Estimated by a model fitted to DFT

Formula  Space group  System  Method  Remark  +2/+1 transition level relative to the CBM (downward) [eV]
4H-SiC  P63mc  S on C's site next to interstitial Fe  ML-HSE06  shallow levels aren't counted  0.89